Approximate values from a learned model for known or invented materials (not calculations).

Ge39HfS40 (space group No. 8), neutral S vacancy, sulfur chemical potential at its upper limit
functional: ML-r2SCAN
formation enthalpy: 1.90 eV

NiIr (space group No. 225), neutral Ni vacancy, nickel chemical potential at its upper limit
functional: ML-r2SCAN
formation enthalpy: 1.46 eV

Y6In5Sn (space group Immm), neutral In vacancy, In-rich
functional: ML-r2SCAN
formation enthalpy: 1.39 eV

Mn2Rh9Cu (space group No. 123), neutral Mn vacancy, manganese chemical potential at its upper limit
functional: ML-r2SCAN
formation enthalpy: 2.66 eV

Lu4AlSe2 (space group No. 63), neutral Se vacancy, selenium chemical potential at its upper limit
functional: ML-r2SCAN+rVV10
formation enthalpy: 4.62 eV

CdAlSiAs3 (space group No. 144), neutral Al vacancy, aluminum chemical potential at its upper limit
functional: ML-r2SCAN+rVV10
formation enthalpy: 3.65 eV

In3Si3Pt10 (space group No. 164), neutral Si vacancy, silicon chemical potential at its upper limit
functional: ML-r2SCAN
formation enthalpy: 2.23 eV

AlHSiO4 (space group No. 10), neutral O vacancy, oxygen chemical potential at its upper limit
functional: ML-r2SCAN
formation enthalpy: 5.30 eV

Rb18Ge5O4 (space group No. 1), neutral O vacancy, oxygen chemical potential at its upper limit
functional: ML-r2SCAN
formation enthalpy: 4.27 eV

LaNi4In2 (space group I4/mmm), neutral Ni vacancy, Ni-rich
functional: ML-r2SCAN
formation enthalpy: 0.24 eV

Sr4Pd3O10 (space group No. 14), neutral Pd vacancy, palladium chemical potential at its upper limit
functional: ML-r2SCAN
formation enthalpy: 4.73 eV

CoRh2S4 (space group Fd-3m), neutral Co vacancy, Co-rich
functional: ML-r2SCAN
formation enthalpy: 1.93 eV

MnIr3 (space group No. 221), neutral Ir vacancy, iridium chemical potential at its upper limit
functional: ML-r2SCAN
formation enthalpy: 2.02 eV

Cs3BP2 (space group C2/c), neutral B vacancy, B-rich
functional: ML-r2SCAN+rVV10
formation enthalpy: 1.39 eV

La2MgZnS5 (space group No. 36), neutral Mg vacancy, magnesium chemical potential at its upper limit
functional: ML-r2SCAN+rVV10
formation enthalpy: 5.33 eV

Zr2UO2 (space group No. 164), neutral O vacancy, oxygen chemical potential at its upper limit
functional: ML-r2SCAN+D4
formation enthalpy: 5.99 eV

CsRb2KI4 (space group P2/m), neutral Rb vacancy, Rb-rich
functional: ML-r2SCAN+rVV10
formation enthalpy: 4.64 eV

Cd3Ti3O8 (space group No. 2), neutral Cd vacancy, cadmium chemical potential at its upper limit
functional: ML-r2SCAN+U
formation enthalpy: 0.02 eV

La2Se2S (space group No. 166), neutral Se vacancy, selenium chemical potential at its upper limit
functional: ML-r2SCAN+rVV10
formation enthalpy: 4.16 eV

Rb28H26O (space group R3m), neutral Rb vacancy, Rb-rich
functional: ML-r2SCAN+rVV10
formation enthalpy: 1.32 eV

Rh2IrIn3 (space group Cmmm), neutral In vacancy, In-rich
functional: ML-r2SCAN
formation enthalpy: 1.61 eV

Sc3IrSi3 (space group Pnma), neutral Ir vacancy, Ir-rich
functional: ML-r2SCAN
formation enthalpy: 3.64 eV

RbFrS (space group P21), neutral Rb vacancy, Rb-rich
functional: ML-r2SCAN+rVV10
formation enthalpy: 2.52 eV

BaCr2TiO6 (space group No. 63), neutral O vacancy, oxygen chemical potential at its upper limit
functional: ML-r2SCAN+U
formation enthalpy: 5.51 eV

Ta5W2C5 (space group I4/mmm), neutral Ta vacancy, Ta-rich
functional: ML-r2SCAN
formation enthalpy: 2.90 eV

Al24SnGe4TcO48 (space group No. 8), neutral O vacancy, oxygen chemical potential at its upper limit
functional: ML-r2SCAN
formation enthalpy: 4.16 eV

FeCl2·H2O (space group Pnma), neutral Fe vacancy, Fe-rich
functional: ML-r2SCAN+U+rVV10
formation enthalpy: 2.70 eV

Al3Zn4Ga3Pt4 (space group Cmcm), neutral Zn vacancy, Zn-rich
functional: ML-r2SCAN
formation enthalpy: 0.64 eV

CdLa2CoSe5 (space group No. 140), neutral Se vacancy, selenium chemical potential at its upper limit
functional: ML-r2SCAN
formation enthalpy: 2.43 eV

Ac3Zr5N8 (space group No. 166), neutral N vacancy, nitrogen chemical potential at its upper limit
functional: ML-r2SCAN
formation enthalpy: 3.55 eV

IrPt6CuSi4 (space group No. 215), neutral Ir vacancy, iridium chemical potential at its upper limit
functional: ML-r2SCAN
formation enthalpy: 0.73 eV

GaSbTe (space group No. 14), neutral Sb vacancy, antimony chemical potential at its upper limit
functional: ML-r2SCAN
formation enthalpy: 1.69 eV